# Machine-learning estimates for known or invented materials (not simulated directly)

Q: What does ML-r²SCAN+rVV10 with HSE06 band edges give for the gallium vacancy in Na₃Tm₂GaSe₆ in C2/m (growth conditions giving the lowest defect formation energy) (remark: further charges may be stable)?
A: The midgap formation energy is 1.46 eV.

Q: What does ML-r²SCAN+rVV10 give for I41/a AgTcO4(101) on P63mc InN(10-10) (remark: this method failed a lab check)?
A: The work of separation W_sep is 1.10 J/m^2.

Q: What does ML-HSE06+D3 give for BaSnS₂ in P2₁/m?
A: The predicted band-gap energy is 1.65 eV.

Task: estimate the ML-DFT-r2SCAN result for Ba4Sn4Ge19 in I-43m.
Answer: formation enthalpy -0.27 eV/atom

Task: estimate the ML-r²SCAN+rVV10 result for TiHgAl₄ in C2/m.
Answer: ωp 4.60 eV

Q: What does ML-DFT-r2SCAN give for the (0001) surface of KNbSi3O9 in P-6c2?
A: The surface energy γ is 1.20 J/m^2.

Task: estimate the ML-r²SCAN with HSE06 band edges result for tin replacing arsenic in CoAs₂ in P2₁/c (remark: further charges may be stable).
Answer: (0/1-) charge transition level above the VBM 0.00 eV

Task: estimate the ML-DFT-r2SCAN result for Mg₂NbN₃ in P-3.
Answer: formation enthalpy -1.16 eV/atom

Q: What does ML-r²SCAN+rVV10 give for Na₂S₅(110) [Pnma] on top of CaS(100) [Fm-3m] (remark: this method failed a lab check)?
A: The work of separation W_sep is 0.31 J/m^2.

Q: What does ML-BEEF-vdW, on RPBE's structures give for the (100) Y₃Fe surface in P2/m?
A: The adsorption energy ΔE_N calculated with the BEEF-vdW functional is -2.35 eV.

Q: What does ML-r²SCAN+rVV10 give for a-SiBaNaOx (Si:Ba:Na = 61:21:18) (remark: a learned potential made the glass)?
A: The tensile modulus is 52.7 GPa.

Q: What does ML-r²SCAN+rVV10 give for a-Lu–B–N–H (9 at.% Lu, 46 at.% B, 18 at.% N and 27 at.% H, mass density 1.718 g cm⁻³) (remark: a learned potential made the glass)?
A: The formation energy per atom (E_form) is -0.57 eV/atom.